ML-r²SCAN shifted to the HSE06 gap predicts that silver niobium oxide (Amm2, No. 38) has a direct absorption onset at α = 1 μm⁻¹ of 3.4 eV.
ML-r²SCAN+rVV10 shifted to the HSE06 gap gives Br (Cmce) a direct absorption onset at α = 1 μm⁻¹ of 2.8 eV.